Estimates for ideal, clean interfaces

formula & theory & remark & work of interfacial separation [J m-2] \\
\hline
F$\bar{4}$3m ZnTe(100)/R$\bar{3}$m LaCuO$_2$(11$\bar{2}$0) interface & ML-predicted r²SCAN+rVV10 & - & 0.92 \\
Pnma TiSi(001)/I4/mmm NbPd$_3$(101) interface & ML-predicted r²SCAN+rVV10 & - & 3.9 \\
Cmcm TiSi2(001) on P63/mmc CuAlO2(10-10) & ML-predicted r²SCAN+rVV10 & this method failed a lab check: work of separation & 0.87 \\
I4/mcm CuAl2(101) on Fm-3m Al(111) & ML-predicted r²SCAN+rVV10 & - & 2.08 \\